## Cr<sub>7</sub>Nb<sub>3</sub> (C2/m, No. 12)
ML-DFT-r2SCAN results
plasma frequency: 3.8 eV

## N<sub>3</sub>TaTh (Pmn2<sub>1</sub>, No. 31), (001)-oriented surface
ML-DFT-PBEsol results
γ<sub>surf</sub>: 1.6 J/m²

## AlLa<sub>2</sub>O<sub>6</sub>Sc (P2<sub>1</sub>/c, No. 14), Eu substituting for La, at the chemical potential limit most favorable to the defect
ML-r²SCAN with HSE06 band edges results
remark: further charges may be stable
defect formation enthalpy with the Fermi energy at midgap: 0.1 eV

## Ba<sub>2</sub>S<sub>4</sub>Ti (P2<sub>1</sub>/m, No. 11), C substituting for S
ML-DFT-HSE06 results
remark: further charges may be stable
(+1/0) donor level above the valence band: 1.7 eV

## film of Pnma Cr<sub>3</sub>C<sub>2</sub>(100) on I-42d MgGeP<sub>2</sub>(001)
ML-r²SCAN+rVV10 results
remark: this method failed a lab check
ideal work of separation: 3.1 J/m²

## AsHo<sub>16</sub>O<sub>56</sub>Th<sub>15</sub> (R-3m, No. 166)
ML-DFT-r2SCAN results
remark: 4f levels left out
estimated band gap: 2.0 eV

## CrNi<sub>7</sub> (P4/mmm, No. 123), (111)-oriented surface
ML-RPBE results
workfunction: 4.6 eV

## Zr3In on β-Ga2O3(100)
ML-DFT-r2SCAN results
energy per unit interface area: -4.1 J/m²

## GaMnS<sub>7</sub>Sm<sub>3</sub> (P6<sub>3</sub>, No. 173)
ML-DFT-r2SCAN results
effective mass of electrons: 2.8 m0

## Ca<sub>3</sub>PdPt<sub>8</sub> (R-3m, No. 166)
ML-DFT-r2SCAN results
estimated band gap: 0.0 eV

## M-terbium tantalate, H interstitial, at the chemical potential limit most favorable to the defect
ML-r²SCAN with HSE06 band edges results
remark: further charges may be stable
defect formation enthalpy with the Fermi energy at midgap: 1.0 eV

## Cu2GeSb (P-6m2)
ML-DFT-r2SCAN results
bulk modulus K: 99 GPa

## Tl2Mg3ScF12 (P42/nmc)
ML-DFT-r2SCAN results
plasma frequency: 1.2 eV

## amorphous Zr75W25
ML-DFT-r2SCAN results
remark: a learned potential made the glass; the modulus is about 15% above a fully relaxed glass's
Young's modulus: 77 GPa

## AlNi<sub>9</sub>Sn<sub>2</sub> (P4/mmm, No. 123), (001)-oriented surface
ML-DFT-r2SCAN results
workfunction: 4.5 eV

## film of AuTi on SiO<sub>2</sub>
ML-DFT-r2SCAN results
remark: a learned potential made the glass
unrelaxed W<sub>sep</sub>: 1.1 J/m²

## Al<sub>3</sub>S<sub>2</sub>Te (P222<sub>1</sub>, No. 17), calculated at 300 K
ML-r²SCAN+rVV10 results
κ<sub>lat</sub> without phonon-isotope scattering: 6 W m-1 K-1

## glassy Al–Ti–Zr–Si (73 at.% Al, 7 at.% Ti, 6 at.% Zr and 14 at.% Si)
ML-DFT-r2SCAN results
remark: a learned potential made the glass; the modulus is about 15% above a fully relaxed glass's
Young's modulus: 108 GPa

## Cu<sub>2</sub>Fe<sub>3</sub>S<sub>10</sub> (P1, No. 1)
ML-DFT-r2SCAN results
bulk modulus K: 114 GPa

## Al<sub>3</sub>As<sub>3</sub>GaP<sub>2</sub>Sb (R3m, No. 160), (11-20)-oriented surface
ML-RPBE results
N adsorption energy (RPBE): 0.8 eV

## Fm-3m SnTe(110) on top of P4<sub>2</sub>/mnm SnO<sub>2</sub>(100)
ML-r²SCAN+rVV10 with HSE06 band edges results
valence band lineup (SnTe measured from SnO<sub>2</sub>): 3.7 eV

## N<sub>8</sub>Na<sub>4</sub>Pa<sub>3</sub>U (R-3m, No. 166)
ML-DFT-r2SCAN results
ε(0): 23

## PtBi/diamond(001) Schottky junction
ML-r²SCAN with HSE06 band edges results
remark: this method failed a lab check
E<sub>c</sub> − E<sub>F</sub> at the interface: 4.5 eV

## P6/mmm YB2(11-20) on R-3m Bi2Te3(0001)
ML-r²SCAN+rVV10 results
remark: this method failed a lab check
ideal work of separation: 1.2 J/m²